Rough figures, taken from calculations and perturbed at random.

Result for 1L-arsenene/1L-MgAl₂Se₄ (remark: this method failed a lab check: barrier for holes), approximate r2SCAN+rVV10 with HSE06 band edges level, ΔE_v (MgAl₂Se₄ relative to arsenene): about 0.58 eV.
For the ΔE_v (In₂Se₃-oct relative to LaOBr) for 1L-LaOBr/1L-In2Se3-oct (remark: this method failed a lab check: barrier for holes), the approximate r2SCAN+rVV10 with HSE06 band edges value is about 1.34 eV.
The predicted ΔE_v (PtSTe relative to Mo₀.₇₅W₀.₂₅Te₂) for 1L-W₀.₂₅Mo₀.₇₅Te₂/1L-PtSTe (remark: this method failed a lab check: barrier for holes), using approximate r2SCAN+rVV10 with HSE06 band edges, is about 0.0 eV.
[approximate r2SCAN+rVV10 with HSE06 band edges] The ΔE_v (PdSe₂ relative to CH) for CH on PdSe2 (remark: this method failed a lab check: barrier for holes) is about -0.59 eV.
The approximate r2SCAN+rVV10 with HSE06 band edges number for the ΔE_v (WSeTe relative to MoTeS) of 1L-MoTeS/1L-WSeTe (remark: unreliable, as it has next to no gap; this method failed a lab check: barrier for holes) is about 1.49 eV.
Within approximate r2SCAN+rVV10 with HSE06 band edges, the ΔE_v (SnS relative to BiOCl) for 1L-BiOCl/1L-SnS (remark: this method failed a lab check: barrier for holes) comes to about 2.89 eV.
This section concerns 1L-MgAl₂Se₄/1L-SnS₂ (remark: unreliable, as it has next to no gap; this method failed a lab check: barrier for holes), whose ΔE_v (SnS₂ relative to MgAl₂Se₄) in approximate r2SCAN+rVV10 with HSE06 band edges is about -1.70 eV.
We consider 1L-GeBi₂Te₄/1L-HfSe₂ (remark: this method failed a lab check: barrier for holes), for which the approximate r2SCAN+rVV10 with HSE06 band edges ΔE_v (HfSe₂ relative to GeBi₂Te₄) is about 0.16 eV.
According to approximate r2SCAN+rVV10 with HSE06 band edges, the ΔE_v (WSSe relative to HfSSe) for 1L-HfSSe/1L-WSSe (remark: this method failed a lab check: barrier for holes) equals about 1.0 eV.
Note on In2Se3-tet on MgPSe3 (remark: this method failed a lab check: barrier for holes): ΔE_v (MgPSe₃ relative to In₂Se₃-tet) with approximate r2SCAN+rVV10 with HSE06 band edges is -1.1 eV.
Approximate r2SCAN+rVV10 with HSE06 band edges puts the ΔE_v (GeSe relative to HfS₂) for 1L-HfS₂/1L-GeSe (remark: unreliable, as it has next to no gap; this method failed a lab check: barrier for holes) at about 2.0 eV.
Within the approximate r2SCAN+rVV10 with HSE06 band edges approximation, the ΔE_v (HfS₃ relative to TeO₂) for 1L-TeO₂/1L-HfS₃ (remark: this method failed a lab check: barrier for holes) takes the value -0.08 eV.
The ΔE_v (PtSSe relative to SnS₂) that approximate r2SCAN+rVV10 with HSE06 band edges assigns to 1L-SnS₂/1L-PtSSe (remark: this method failed a lab check: barrier for holes) is about 1.37 eV.
We report the approximate r2SCAN+rVV10 with HSE06 band edges ΔE_v (phosphorene relative to BiTeCl) for 1L-BiTeCl/1L-phosphorene (remark: unreliable, as it has next to no gap; this method failed a lab check: barrier for holes) as 1.3 eV.
Within approximate r2SCAN+rVV10 with HSE06 band edges, the ΔE_v (PdS₂ relative to PtSSe) for 1L-PtSSe/1L-PdS₂ (remark: this method failed a lab check: barrier for holes) comes to about -0.6 eV.
Going by approximate r2SCAN+rVV10 with HSE06 band edges, the ΔE_v (MoSi₂N₄ relative to BiBrTe) for 1L-BiBrTe/1L-MoSi₂N₄ (remark: this method failed a lab check: barrier for holes) should be about -0.39 eV.
Going by approximate r2SCAN+rVV10 with HSE06 band edges, the ΔE_v (In₂Se₃-up relative to ZrNI) for 1L-ZrNI/1L-In2Se3-up (remark: unreliable, as it has next to no gap; this method failed a lab check: barrier for holes) should be -0.98 eV.
